Compound & Space group & Case & Method & Median mean free path of heat-carrying phonons [nm] \\
\hline
C6 K1 Na5 O12 & Pm & temp. 300 K & ML-r2SCAN+rVV10 & 7.2 \\
Ge1 Hf1 S4 & P2/m & temp. 300 K & ML-r2SCAN+rVV10 & 44 \\
Ca1 Cu2 Ge1 S4 & I-42m & temp. 300 K & ML-r²SCAN & 22.6 \\
HgCdS2 & I-42d & at 300 K & ML-r2SCAN+rVV10 & 4.6 \\
Co1 Ni2 O6 & C2/m & temp. 300 K & ML-r2SCAN+U+rVV10 & 124 \\
Nb1 O4 P1 & P-4m2 & temp. 300 K & ML-r²SCAN & 65 \\
Co1 O6 Sb1 Zn1 & P4_2nm & temp. 300 K & ML-r²SCAN & 39 \\
Zn2VAl3S8 & R-3m & at 300 K & ML-r²SCAN & 98 \\
F9 Ge1 Mn1 Y1 & Cm & temp. 300 K & ML-r²SCAN & 5.0 \\
Rh1 S4 Sb1 & C2/m & temp. 300 K & ML-r2SCAN+rVV10 & 94 \\
RaPr2CoS5 & P-3m1 & at 300 K & ML-r²SCAN & 12.4 \\
Hg1 S1 Si8 & R3m & temp. 300 K & ML-r2SCAN+rVV10 & 18.4 \\